Calculated results with some random noise added

* 3C-SiC, substitutional P on the Si site with the H interstitial as its nearest neighbour: approximate HSE06 binding energy (positive if they attract) (P_Si(+1) + H_i(-1) → P_Si–H_i(0)) 0.14 eV
* diamond cubic Si, B occupying one Si site adjacent to Mn at an interstitial site: approximate HSE06 binding energy (Fermi level at the conduction band's bottom) 0.31 eV
* polar orthorhombic HfO2, Al on Hf's site next to N on O's site: approximate HSE06 stabilization energy of the pair in Al_Hf(0) + N_O(+3) → Al_Hf–N_O(+3) 3.23 eV
* cubic Y2O3 in Ia-3, Si replacing an Y atom next to Zr in place of one Y atom: approximate HSE06 neutral binding energy 2.15 eV
* α-quartz SiO2 in P3221, Ga_Si substitution next to a Ge_Si substitution: approximate HSE06 complex binding energy for total charge -1 0.17 eV
* β-Ga2O3, single H interstitial adjacent to a single Ge atom replacing Ga: approximate HSE06 charge-conserving binding energy for Ge_Ga(+1) + H_i(+1) + 2 e⁻ → Ge_Ga–H_i(0) 0.23 eV
* diamond-cubic Ge, interstitial F adjacent to the Ge monovacancy: approximate HSE06 binding energy when E_F lies at mid-gap 0.94 eV
* wurtzite GaN, complex of C replacing a N atom and substitutional O on the N sublattice: approximate HSE06 (remark: the host may rearrange around C_N(+3)) pair binding energy for a Fermi level at the valence band's top -0.19 eV
* wurtzite AlN, interstitial H beside a missing Al atom: approximate HSE06 (remark: v_Al can rearrange into a lower defect) binding energy (positive if they attract) (v_Al(0) + H_i(+1) → v_Al–H_i(+1)) 2.15 eV
* Hf0.5Zr0.5O2 in hafnia's polar orthorhombic form, with Hf and Zr in alternate (001) planes, O monovacancy directly beside the Sc-on-Hf substitution: approximate HSE06 pair binding energy at total charge -2 -0.1 eV
* bixbyite In2O3, Al substituting for In directly beside Al substituting for In: approximate HSE06 binding energy for all-neutral constituents -0.28 eV
* ZB GaAs, tellurium atom occupying an arsenic site beside tin substituting for gallium: approximate HSE06 binding energy of the complex formed via Sn_Ga(+1) + Te_As(+1) + 2 e⁻ → Sn_Ga–Te_As(0) -0.51 eV